Machine-learning estimates, not calculations

Crystal, Symmetry, System, Functional, Result
monoclinic ZrO₂, "P2₁/c, no. 14", defect pair of an interstitial K atom and an O monovacancy, estimated HSE06 hybrid DFT, E_b for neutral pair from neutral constituents (positive if bound) 1.12 eV
monoclinic HfO₂, -, defect pair of an interstitial K atom and an interstitial H atom, ML-estimated HSE06 hybrid DFT, E_b for Hᵢ[1−] + Kᵢ[1+] → (Hᵢ–Kᵢ)[0] (positive if bound) 0.54 eV
diamond cubic Si, Fd-3m, Sc on Si's site next to interstitial Li, ML-estimated HSE06 hybrid DFT, E_b for Sc_Si[1−] + Liᵢ[1+] → (Sc_Si–Liᵢ)[0] (positive if bound) 0.72 eV
rutile GeO₂, -, defect pair of an interstitial Ni atom and an O monovacancy, ML-HSE06 hybrid DFT, E_b for E_F at midgap (positive if bound) 0.01 eV
2H-MoS₂, "P6₃/mmc, no. 194", defect pair of Re incorporated on the Mo sublattice and Ba incorporated on the Mo sublattice, ML-estimated HSE06 hybrid DFT, E_b for E_F at midgap (positive if bound) 0.97 eV
wurtzite BeO, -, defect pair of Te incorporated on the O sublattice and Mo incorporated on the Be sublattice, surrogate HSE06 hybrid DFT, E_b for Mo_Be[2+] + Te_O[2+] → (Mo_Be–Te_O)[4+] (positive if bound) -1.63 eV
zinc blende Si₀.₅Ge₀.₅, "F4̄3m, no. 216", "defect pair of Sb incorporated on the Si sublattice and Bi incorporated on the Ge sublattice, ordered alloy phase", estimated HSE06 hybrid DFT, E_b for Bi_Ge[1+] + Sb_Si[1+] + 2 e⁻ → (Bi_Ge–Sb_Si)[0] (positive if bound) 0.12 eV
zinc blende SiC, -, defect pair of interstitial C and F incorporated on the C sublattice, estimated HSE06 hybrid DFT, E_b for neutral pair from neutral constituents (positive if bound) 5.23 eV
InGaZnO₄, "P2/m, no. 10", "defect pair of an interstitial H atom and an interstitial Co atom, ordered alloy phase", ML-estimated HSE06 hybrid DFT, E_b for E_F at the VBM (positive if bound) -0.83 eV
zinc blende ZnSe, "F4̄3m, no. 216", defect pair of an interstitial Fe atom and a Zn monovacancy, ML-HSE06 hybrid DFT, E_b for V_Zn[0] + Feᵢ[2+] → (V_Zn–Feᵢ)[2+] (positive if bound) 1.24 eV
alpha-Al₂O₃, -, defect pair of Cu incorporated on the Al sublattice and Be incorporated on the Al sublattice, ML-predicted HSE06 hybrid DFT, E_b for neutral pair from neutral constituents (positive if bound) 0.62 eV
cubic Y2O3, Ia-3, Ge on Y's site next to Zn on Y's site, surrogate HSE06 hybrid DFT, E_b for Ge_Y[1+] + Zn_Y[1+] → (Ge_Y–Zn_Y)[2+] (positive if bound) 0.65 eV
zinc-blende GaAs, F-43m, Na on Ga's site next to a vacancy of Ga, ML-HSE06 hybrid DFT, E_b for neutral pair from neutral constituents (positive if bound) 1.34 eV
wurtzite GaN, -, defect pair of Te incorporated on the N sublattice and Al incorporated on the Ga sublattice, ML-HSE06 hybrid DFT, E_b for Al_Ga[0] + Te_N[2+] → (Al_Ga–Te_N)[2+] (positive if bound) 0.04 eV
tetragonal SrTiO₃, -, defect pair of Zr incorporated on the Ti sublattice and C incorporated on the O sublattice, estimated HSE06 hybrid DFT, E_b for C_O[1−] + Zr_Ti[0] → (C_O–Zr_Ti)[1−] (positive if bound) -0.22 eV
fluorite CeO₂, -, defect pair of Zr incorporated on the Ce sublattice and Sc incorporated on the Ce sublattice, ML-predicted HSE06 hybrid DFT, E_b for Sc_Ce[1−] + Zr_Ce[0] → (Sc_Ce–Zr_Ce)[1−] (positive if bound) 0.23 eV
2H-WS₂, "P6₃/mmc, no. 194", defect pair of Ti incorporated on the W sublattice and Be incorporated on the W sublattice, estimated HSE06 hybrid DFT, E_b for Be_W[1−] + Ti_W[1−] → (Be_W–Ti_W)[2−] (positive if bound) 0.19 eV
wurtzite AlN, -, defect pair of an interstitial Li atom and Hf incorporated on the Al sublattice, ML-HSE06 hybrid DFT, E_b for Hf_Al[1−] + Liᵢ[1+] → (Hf_Al–Liᵢ)[0] (positive if bound) 1.34 eV
tetragonal rutile SnO₂, -, defect pair of a Sn monovacancy and Be incorporated on the Sn sublattice, ML-HSE06 hybrid DFT, E_b for neutral pair from neutral constituents (positive if bound) 1.96 eV
bixbyite In₂O₃, -, defect pair of an interstitial H atom and Al incorporated on the In sublattice, surrogate HSE06 hybrid DFT, E_b for Al_In[0] + Hᵢ[1+] → (Al_In–Hᵢ)[1+] (positive if bound) 0.23 eV
CaF2, Fm-3m, Mg on Ca's site next to interstitial Cr, estimated HSE06 hybrid DFT, E_b for Mg_Ca[0] + Crᵢ[2+] → (Mg_Ca–Crᵢ)[2+] (positive if bound) 0.5 eV
cubic AlAs, -, defect pair of an interstitial Mn atom and an As monovacancy, ML-estimated HSE06 hybrid DFT, E_b for V_As[0] + Mnᵢ[1+] → (V_As–Mnᵢ)[1+] (positive if bound) 1.72 eV
C, "Fd3̄m, no. 227", defect pair of an interstitial Cu atom and a substitutional N atom, ML-estimated HSE06 hybrid DFT, E_b for N_C[1+] + Cuᵢ[1+] → (N_C–Cuᵢ)[2+] (positive if bound) -1.05 eV
diamond-cubic Ge, Fd-3m, S on Ge's site next to interstitial Li, ML-estimated HSE06 hybrid DFT, E_b for neutral pair from neutral constituents (positive if bound) 0.61 eV
h-BN, "P6₃/mmc, no. 194", defect pair of Zn incorporated on the B sublattice and Be incorporated on the B sublattice, estimated HSE06 hybrid DFT, E_b for Be_B[1−] + Zn_B[0] → (Be_B–Zn_B)[1−] (positive if bound) 0.46 eV
alpha-quartz SiO2, P3221, Be on Si's site next to C on Si's site, ML-predicted HSE06 hybrid DFT, E_b for Be_Si[0] + C_Si[1+] → (Be_Si–C_Si)[1+] (positive if bound) 1.35 eV
wurtzite ZnO, -, defect pair of an interstitial K atom and Te incorporated on the O sublattice, ML-predicted HSE06 hybrid DFT, E_b for Te_O[0] + Kᵢ[1+] → (Te_O–Kᵢ)[1+] (positive if bound) 0.21 eV
β-Si₃N₄, -, defect pair of P incorporated on the Si sublattice and Fe incorporated on the Si sublattice, ML-HSE06 hybrid DFT, E_b for neutral pair from neutral constituents (positive if bound) 4.41 eV